Calculated results with some random noise added

approximate HSE06 run on silicon, C on Si's site next to interstitial Cl (remark: the host may rearrange around C_Si–Cl_i(0)) finished: binding energy with pair and constituents neutral = 0.4 eV